Machine-learning estimates, not calculations

crystal, theory, remark, work of separation [J m-2]
ZrRu(110)/SnO2(100), ML-r²SCAN+rVV10, this method failed a lab check: work of separation, 4.44
orthorhombic BiVO4(010)/CaZnF4(001), ML-r²SCAN+rVV10, -, 1.09
MgTe(11-20)/SrH2(100), ML-r²SCAN+rVV10, -, 0.67
Ca2SnO4(010)/InGaP2(100) [zincblende (110)], ML-r²SCAN+rVV10, -, 1.67
WP2(010)/K2PtS2(011), ML-r²SCAN+rVV10, this method failed a lab check: work of separation, 0.41
Zn(0001)/Mo3Te4(10-11), ML-r²SCAN+rVV10, -, 0.79
Zr(0001) deposited on HfGeO4(001), ML-r²SCAN+rVV10, this method failed a lab check: a work of adhesion's change between two substrates, 3.86
bcc W(111)/FeRh(100), ML-r²SCAN+rVV10, -, 5.83
R-3 SbI3(0001) on P-3m1 Nd2O3(0001), ML-r²SCAN+rVV10, -, 0.31
Fm-3m Co2MnSn(110) on I41/amd Mo2N(101), ML-r²SCAN+rVV10, -, 4.38
Cmcm SrSn(001) on P3121 BeF2(10-11), ML-r²SCAN+rVV10, this method failed a lab check: work of separation, 0.69
HfTe2(0001)/NiTe2(0001), ML-r²SCAN+rVV10, -, 0.41
Hf2Si(101)/CaCl2(100), ML-r²SCAN+rVV10, this method failed a lab check: work of separation, 0.83
R-3m Ca2PI(10-14) on F-43m LuNiSb(100), ML-r²SCAN+rVV10, -, 1.68
Nb3Te(110)/YIr2(110), ML-r²SCAN+rVV10, -, 5.26
CuAlSe2(103)/AgGaS2(103), ML-r²SCAN+rVV10, -, 1.73
Ti2C(100)/Sr2ZnN2(001), ML-r²SCAN+rVV10, this method failed a lab check: work of separation, 1.41
NbPd3(001)/LaCuO2(01-12), ML-r²SCAN+rVV10, this method failed a lab check: work of separation, 2.44
Pm-3m TiIr3(100) on Fd-3m LaRu2(100), ML-r²SCAN+rVV10, -, 4.69
NiS(11-20)/Al(111), ML-r²SCAN+rVV10, -, 2
Be(0001) deposited on ZrSiO4(101), ML-r²SCAN+rVV10, this method failed a lab check: a work of adhesion's change between two substrates, 1.19
Pnma CsPbBr3(010) on Pm-3m CsCl(110), ML-r²SCAN+rVV10, -, 0.32
CuZn(110) deposited on CaO(001), ML-r²SCAN+rVV10, this method failed a lab check: a work of adhesion's change between two substrates, 0.87
Fm-3m ThSe(100) on P21/m Ir4Si5(001), ML-r²SCAN+rVV10, -, 2.13
I41/amd Mo2N(101) on P-3m1 Ti2O(01-11), ML-r²SCAN+rVV10, -, 3.7
Ni3N(11-21)/tetragonal YSi2(001), ML-r²SCAN+rVV10, -, 3.52
PtGe2(110)/KMgF3(100), ML-r²SCAN+rVV10, this method failed a lab check: work of separation, 0.27
LaPb3(100)/Sr2NI(0001), ML-r²SCAN+rVV10, this method failed a lab check: work of separation, 0.38
AlPO4(10-10)/TiO2(100) (P4_2/mnm), ML-r²SCAN+rVV10, -, 0.99
NbGa3(112)/CsCl(100), ML-r²SCAN+rVV10, this method failed a lab check: work of separation, 0.54
YIr2(110)/CdF2(110), ML-r²SCAN+rVV10, this method failed a lab check: work of separation, 2.55
ThGe(100)/tetragonal MoO2(001), ML-r²SCAN+rVV10, -, 1.97